Estimated by a model fitted to DFT

Task: estimate the ML-predicted r2SCAN+rVV10 result for the Cu(100)/YP(100) interface.
Answer: work of separation 1.92 J/m^2

Task: estimate the ML-predicted r2SCAN+rVV10 result for the Ac(111)/Ir(111) interface.
Answer: work of separation 4.02 J/m^2